Properties predicted by machine learning for materials that may not exist (not simulated directly).

| Crystal | Space group | Functional | Poisson's ratio |
|---|---|---|---|
| Sr2Co5Ge4 | C2/m, no. 12 | ML-r2SCAN | 0.246 |
| BMoO4F | P2_1/c, no. 14 | ML-r2SCAN | 0.208 |